According to ML-r²SCANh, K2Zr6O13 in C2/m, no. 12 has a static k value of 16.1.
According to ML-r²SCAN, Mg2GaTaP4 in Pmn2_1, no. 31 has a static k value of 11.1.
According to ML-r²SCAN, LiBC4O8 in P2_1/c, no. 14 has a static k value of 4.20.
According to ML-PBEsol+U, ordered Na0.25Li0.75F in Pm-3m, no. 221 has a static k value of 9.3.
At the ML-r²SCAN+U and HSE06 level, Ca9Al2In4O18 in C2, no. 5 shows a static k value of 13.2.
According to ML-r²SCAN, Cu2AsAlSe4 in P2_1/c, no. 14 has a static k value of 13.9.
According to ML-r²SCAN and HSE06, LiAgBeSiS4 in I-4, no. 82 has a static k value of 7.5.
According to ML-r²SCAN, MgCdGe2As4 in I-4, no. 82 has a static k value of 14.2.
At the ML-r²SCAN level, Cu8GeS6 in Pna2_1, no. 33 shows a static k value of 14.8.
According to ML-r²SCAN and r²SCAN+rVV10, Ba10Sn15Se24O16 in P1, no. 1 has a static k value of 11.8.
According to ML-r²SCAN and r²SCAN+rVV10, Cu2MnHfS4 in Pna21 has a static k value of 12.5.
At the ML-r²SCAN+U and HSE06 level, MnZn3Pd8O20 in Cmcm, no. 63 shows a static k value of 13.9.
According to ML-r²SCAN and r²SCAN+rVV10, ordered HgTe0.5S0.5 in I4/m, no. 87 has a static k value of 20.3.
At the ML-r²SCAN and r²SCAN+rVV10 level, Ba5Bi4Te4S7 in Imm2, no. 44 shows a static k value of 43.3.
According to ML-r²SCAN, Ca3Al3(BO3)5 in P63mc has a static k value of 8.0.
At the ML-PBEsol+U level, CaIr2O6 in P-31m, no. 162 shows a static k value of 22.1.
According to ML-r²SCAN+U, with HSE06's ε∞, PtZrO4 in P-42_1m, no. 113 has a static k value of 17.4.
According to ML-r²SCAN, KAlAs2O7 in P-1, no. 2 has a static k value of 8.3.
According to ML-r²SCAN and r²SCAN+rVV10, SSe5 in C2, no. 5 has a static k value of 9.7.
According to ML-r²SCANh, RaSc2(SO3)4 in P-1, no. 2 has a static k value of 9.8.
At the ML-r²SCAN and r²SCAN+rVV10 level, Zn2SiSe4 in P-42m, no. 111 shows a static k value of 9.2.
According to ML-r²SCAN, Mg3CrN4 in Pmn2_1, no. 31 has a static k value of 10.8.
At the ML-r²SCAN+U and HSE06 level, MgFe3O(TaO4)3 in P21/m shows a static k value of 23.0.
According to ML-r²SCAN0, CaZr2TeO8 in P-3m1, no. 164 has a static k value of 15.3.
According to ML-r²SCAN, Ca5Ta2Fe4Pt2O20 in C2/c, no. 15 has a static k value of 25.1.
At the ML-r²SCANh level, dolomite-type CaSn(BO3)2 shows a static k value of 8.3.
According to ML-r²SCAN and HSE06, NaB2O4 in I-42d, no. 122 has a static k value of 5.48.
At the ML-r²SCAN+rVV10 and PBEsol level, KGdO2 in I2_12_12_1, no. 24 shows a static k value of 14.5.
At the ML-r²SCAN and r²SCAN+rVV10 level, In5Te2AsSe11 in P63cm shows a static k value of 21.5.
At the ML-r²SCAN and r²SCAN+rVV10 level, HgGa2Te4 in I-4, no. 82 shows a static k value of 13.8.
According to ML-r²SCAN+U, with HSE06's ε∞, Gd2SnO5 in C2/c, no. 15 has a static k value of 17.8.
At the ML-r²SCAN+U, with HSE06's ε∞ level, CeV2Cd4O9 in I41/acd shows a static k value of 18.8.